Machine-learning estimates, not calculations

wurtzite AlN in P63mc, potassium at an aluminum site paired with tungsten on the aluminum site | surrogate HSE06 | defect-pair binding energy for K_Al(-2) + W_Al(+2) → K_Al–W_Al(0) 2.22 eV
4H-SiC, Te_Si-C_i pair | estimated HSE06 | binding energy associated with Te_Si(+1) + C_i(0) → Te_Si–C_i(+1) 1.17 eV
bixbyite In2O3, Ca occupying one In site adjacent to interstitial Cl | ML-predicted HSE06 | binding energy of the 0 complex 0.81 eV
corundum (Al2O3), single Li atom replacing Al as a nearest neighbour of the Sc-on-Al substitution | ML-estimated HSE06 | binding energy, neutral complex from neutral partners 0.48 eV